Estimated by a model fitted to DFT

[ML-estimated HSE06] alpha-quartz SiO2 (P3221), P on Si's site next to interstitial Li: pair binding energy (positive = bound) for P_Si (q = +1) + Liᵢ (q = +1) → (P_Si-Liᵢ) (q = +2) = -1.33 eV
[ML-predicted HSE06] 2H-MoS₂ (P6₃/mmc), Li–Ga defect pair (Li_Mo–Ga_Mo) (remark: shallow levels aren't counted): (−/2−) CTL below the CBM = 0.88 eV